Estimated by a model fitted to DFT

[surrogate r²SCAN+rVV10] HgCdTe2 (100) [zincblende (110)] grown on MgAl2O4 (110): ideal work of separation = 0.51 J m⁻²
[surrogate r²SCAN+rVV10] LaS (100) grown on Ti3SiC2 (0001): ideal work of separation = 2.04 J m⁻²
[surrogate r²SCAN+rVV10] Ag2SO4 (011) grown on LaGaO3 (001): ideal work of separation = 1.26 J m⁻²
[surrogate r²SCAN+rVV10] ScAl3 (100) grown on Zr3Te (100): ideal work of separation = 2.69 J m⁻²
[surrogate r²SCAN+rVV10] NdBO3 (100) grown on SeO2 (100): ideal work of separation = 0.74 J m⁻²
[surrogate r²SCAN+rVV10] GaSb (110) grown on NiCl2 (0001): ideal work of separation = 0.2 J m⁻²
[surrogate r²SCAN+rVV10] ScPd3 (111) grown on MnPt (101): ideal work of separation = 3.8 J m⁻²
[surrogate r²SCAN+rVV10] Ca3SnO (110) grown on CsICl2 (01-12): ideal work of separation = 1.92 J m⁻²
[surrogate r²SCAN+rVV10] Ti5Te4 (110) grown on MgSiN2 (010) (remark: this method failed a lab check: work of separation): ideal work of separation = 1.06 J m⁻²
[surrogate r²SCAN+rVV10] CdAs2 (110) grown on Ca4As2O (001): ideal work of separation = 1.08 J m⁻²
[surrogate r²SCAN+rVV10] P63/mmc NiSb(0001) on Pnma Ca2SiO4(100) (remark: this method failed a lab check: work of separation): ideal work of separation = 1.26 J m⁻²
[surrogate r²SCAN+rVV10] Mo3Ge (100) grown on Ru (0001): ideal work of separation = 4.45 J m⁻²